## WSi2N4 monolayer contacted by Re(10-10)
ML-r2SCAN+rVV10 with HSE06 band edges results
remark: this method failed a lab check
electron barrier: 0.76 eV

## monolayer MoTe2 on Mo(100)
ML-r2SCAN+rVV10 with HSE06 band edges results
remark: this method failed a lab check
electron barrier: 0.68 eV

## monolayer ZrS3 on Sb(0001)
ML-r2SCAN+rVV10 with HSE06 band edges results
remark: this method failed a lab check
electron barrier: 0.13 eV

## arsenene monolayer contacted by ZrTe2
ML-r2SCAN+rVV10 with HSE06 band edges results
remark: this method failed a lab check
electron barrier: 1.35 eV

## arsenene monolayer contacted by Pt(100)
ML-r2SCAN+rVV10 with HSE06 band edges results
remark: this method failed a lab check
electron barrier: 0.92 eV

## phosphorene monolayer contacted by Sc(0001)
ML-r2SCAN+rVV10 with HSE06 band edges results
remark: this method failed a lab check
electron barrier: 0.79 eV

## MoSi2N4 monolayer contacted by Bi(01-12)
ML-r2SCAN+rVV10 with HSE06 band edges results
remark: this method failed a lab check
electron barrier: 0.38 eV

## ZrS2 monolayer contacted by Mg(10-10)
ML-r2SCAN+rVV10 with HSE06 band edges results
remark: this method failed a lab check
electron barrier: 0.33 eV

## Bi2Se3 monolayer contacted by As(01-12)
ML-r2SCAN+rVV10 with HSE06 band edges results
remark: this method failed a lab check
electron barrier: -0.67 eV

## monolayer PbI2 on Re(10-10)
ML-r2SCAN+rVV10 with HSE06 band edges results
remark: this method failed a lab check
electron barrier: -0.14 eV

## monolayer arsenene on Ru(11-20)
ML-r2SCAN+rVV10 with HSE06 band edges results
remark: this method failed a lab check
electron barrier: 1.05 eV

## α-In2Se3 monolayer (octahedral In down) contacted by Ru(10-10)
ML-r2SCAN+rVV10 with HSE06 band edges results
remark: this method failed a lab check
electron barrier: -0.04 eV

## monolayer phosphorene on Pt3Sn(111)
ML-r2SCAN+rVV10 with HSE06 band edges results
remark: this method failed a lab check
electron barrier: 0.44 eV

## WSi2N4 monolayer contacted by Td-WTe2
ML-r2SCAN+rVV10 with HSE06 band edges results
remark: this method failed a lab check
electron barrier: 1.58 eV

## GeS monolayer contacted by Y(0001)
ML-r2SCAN+rVV10 with HSE06 band edges results
remark: this method failed a lab check
electron barrier: 1.15 eV

## PtSe2 monolayer contacted by NiTe2
ML-r2SCAN+rVV10 with HSE06 band edges results
remark: this method failed a lab check
electron barrier: 0.68 eV